Formula, Symmetry, Functional, R at λ = 450 nm [%]
Sr2Pd3In6, Fddd, ML-r2SCAN meta-GGA, 52.6
GaAg, "C2/m, no. 12", ML-r2SCAN meta-GGA, 74.2
BaMg2Ag2Sn2, "R-3m, no. 166", ML-r2SCAN meta-GGA, 51.1
Fe6CuIrRu2Rh7, "Pmm2, no. 25", ML-r2SCAN meta-GGA, 66.4
TiCo15Pd4, "P4/mmm, no. 123", ML-r2SCAN meta-GGA, 61.4
Sr3Y4Ga12Pd4Pt8, "C2/m, no. 12", ML-r2SCAN meta-GGA, 45.0
Pt2NiIn, P4/mmm, ML-r2SCAN meta-GGA, 59.9
Ga2ZnRu3B4, "P-4m2, no. 115", ML-r2SCAN meta-GGA, 47.0
neodymium monotelluride, "Pm-3m, no. 221", ML-r2SCAN meta-GGA, 31.5
La4Sb2BiSe, "Imma, no. 74", ML-r2SCAN+rVV10, 35.7
Mg2Ag3Sn3, "Pmmm, no. 47", ML-r2SCAN meta-GGA, 74.2
Rb2ScO4, "I4/mmm, no. 139", ML-r2SCAN meta-GGA, 5.2
BaMg6In6, Immm, ML-r2SCAN meta-GGA, 76.2
Ti12Ru2Se2N4O3, "Cmm2, no. 35", ML-r2SCAN meta-GGA, 51.4
Mg6ZnAg3Ge2Au21, "Cm, no. 8", ML-r2SCAN meta-GGA, 62.5
Zr2VCrSi3Mo, "P-3m1, no. 164", ML-r2SCAN meta-GGA, 50.0